Surrogate-model predictions

formula, theory, remark, work of separation W_sep [J/m2]
I4/mcm Mo5Si3 (110)/Pm-3m Ca3BiN (110), estimated r²SCAN+rVV10, this method failed a lab check: work of separation, 1.77